Estimates from a network trained on simulations for real and hypothetical materials:

ML-r2SCAN meta-GGA gives tetragonal HgBaICl (P4/nmm, no. 129) a r2SCAN electronic dielectric constant of 4.4. ML-r2SCAN meta-GGA predicts that a tetragonal AlPt5Pd2(001) slab (I4/mmm, no. 139) has a work function φ of 5.0 eV. ML-r2SCAN+rVV10 gives tetragonal Mg4SrLi (P4/mmm, no. 123) a B_0 of 28 GPa. ML-r2SCAN meta-GGA gives amorphous Ge oxynitride with 40% N (remark: a learned potential made the glass) an E_form of -1.4 eV atom⁻¹. ML-r2SCAN meta-GGA gives tetragonal Zn4Au8Ba (I4/mmm, no. 139) a bulk resistivity at room temperature of 21 μΩ·cm. ML-r2SCAN+rVV10 predicts that an orthorhombic CrAsSe3(100) slab (Pnma, no. 62) has an ionization energy of 5.1 eV. ML-r2SCAN meta-GGA predicts that a monoclinic WCa2K2O6(110) slab (C2/m, no. 12) has a surface formation energy of 0.6 J/m2. ML-r2SCAN+rVV10 with HSE06 band edges predicts that a ScNi2(110) contact on Bi2Se3O10(110) (remark: this method failed a lab check) has an electron barrier height of 1.3 eV. ML-HSE06 hybrid DFT gives triclinic Zn10Mg5Te3S12 (P1, no. 1) an estimated band gap of 3.0 eV. ML-r2SCAN+rVV10 with HSE06 band edges gives the Cu2CdSnS4(001)/CuInO2(01-12) heterojunction a valence band lineup (film measured from the substrate) of 0.3 eV. ML-r2SCAN+rVV10 predicts that amorphous N44Si24Ti21B11 oxide (remark: a learned potential made the glass) has a volumetric mass density of 3.0 g/cc. ML-r2SCAN meta-GGA predicts that an orthorhombic Na8As2Te(132) slab (Immm, no. 71) has an ionization energy of 2.7 eV.